Values estimated by a neural network.

We ran ML-r2SCAN meta-GGA on Zr₂ScBC (No. 216) and found that its phonon-limited resistivity at 300 K is 33.7 μΩ cm.
When MgTe/Zn0.6875Mg0.3125Se0.125Te0.875 on CdTe(001) is calculated with ML-HSE06 + SOC (remark: this method failed a lab check), the electron barrier from the first layer into the second is -0.60 eV.
When CoAl on amorphous SiO2 is calculated with ML-r2SCAN meta-GGA (remark: a learned potential made the glass), the unrelaxed work of separation is 0.74 J/m².
When ErAl₂CoNi₂ (No. 66) is calculated with ML-r2SCAN+D4, the bulk modulus is 132 GPa.
We ran ML-r2SCAN meta-GGA on Mg₂Co₃GeAl₄ (No. 115) and found that its plasma frequency is 3.41 eV.
When the β-Al₁.₂₅In₀.₂₅Ga₀.₅O₃/β-Al₁.₅In₀.₂₅Ga₀.₂₅O₃ heterojunction on β-Al₁.₅Ga₀.₅O₃(010) is calculated with an ML model of a dielectric-dependent hybrid + SOC (remark: this method failed a lab check), the electron barrier from the first layer into the second is 0.24 eV.
When CsZn₂F₅ (No. 63) is calculated with ML-r2SCAN0, the predicted band gap is 7.32 eV.
When ScTaO₄(110) [P2/c]/TlI(010) [Cmcm] is calculated with ML-r2SCAN+rVV10 with HSE06 band edges, the valence offset (film less substrate) is -2.69 eV.